{"formula": "monolayer HfSe2 contacted by Mg(10-10)", "xc": "ML-r2SCAN+rVV10", "work per unit area to rigidly separate the interface [J m-2]": 0.6}
{"formula": "crystalline Ta3Zr/a-HfO2 gate stack", "xc": "ML-DFT-r2SCAN", "remark": "a learned potential made the glass; this method failed a lab check", "effective workfunction Φ_eff [eV]": 3.7}
{"formula": "Y5Ni2Ag3Pb5", "sg": "Imm2", "case": "neutral Pb vacancy, Pb-rich", "xc": "ML-DFT-r2SCAN", "E_f [eV]": 2.3}
{"formula": "crystalline Zr3Ti/a-HfO2 gate stack", "xc": "ML-DFT-r2SCAN", "remark": "a learned potential made the glass", "unrelaxed Wad [J m-2]": 4.1}
{"formula": "Li2VHO2", "sg": "P21/m, No. 11", "xc": "ML-DFT-r2SCAN", "remark": "without LO-TO splitting", "highest optical phonon frequency at Γ [cm-1]": 1305}
{"formula": "bcc germanium", "case": "gold dissolved at low concentration", "xc": "ML-DFT-r2SCAN", "heat of solution with respect to the pure elemental solute [eV]": 0.5}
{"formula": "olivine-type Ca2GeS4", "case": "antisite Ge on the S sublattice (Ge_S), at the chemical potential limit most favorable to the defect", "xc": "ML-r2SCAN with HSE06 band edges", "remark": "further charges may be stable", "E_form (EF at midgap) [eV]": 3.1}
{"formula": "Ti–Si–Zr–Al–O glass (19.1 at.% Ti, 5.1 at.% Si, 5.1 at.% Zr, 4.8 at.% Al and 65.9 at.% O)", "xc": "ML-r2SCAN+rVV10", "remark": "a learned potential made the glass", "gravimetric density [g/cm^3]": 3.8}
{"formula": "Ga2(SeO3)2(SeO4)", "sg": "P21/c", "xc": "ML-HSE06, on the structure from r2SCANh", "high-frequency dielectric constant (HSE06)": 3.1}
{"formula": "IrRu on amorphous ZrO2 with 4.5 O/nm² between them", "xc": "ML-DFT-r2SCAN", "remark": "a learned potential made the glass", "unrelaxed Wad [J m-2]": 2.2}
{"formula": "amorphous Zr66Ba26Bi5Pb3 oxide", "xc": "ML-r2SCAN with HSE06's shift", "remark": "a learned potential made the glass; this method failed a lab check", "predicted E_Tauc [eV]": 4.6}
{"formula": "a-Zn0.8Zr0.2O1.2/GaN heterojunction", "xc": "ML-r2SCAN with hybrid band edges", "remark": "a learned potential made the glass; this method failed a lab check", "electron injection barrier [eV]": 0.0}
{"formula": "NaCa2(SeO4)2(OH)", "sg": "P3m1, No. 156", "xc": "ML-DFT-PBEsol", "formation energy per atom [eV atom⁻¹]": -1.7}
{"formula": "SiAg4GeAs4", "sg": "P42/m, No. 84", "xc": "ML-DFT-HSE06", "predicted band gap Eg [eV]": 0.2}
{"formula": "Sc8BiSb5", "sg": "I4mm, No. 107", "xc": "ML-r2SCAN+rVV10", "formation energy per atom [eV atom⁻¹]": -1.0}
{"formula": "RbErS2(10-14) [R-3m] grown on KF(100) [Fm-3m]", "xc": "ML-r2SCAN+rVV10 with HSE06 band edges", "remark": "4f levels left out", "ΔEv (film relative to the substrate) [eV]": 4.7}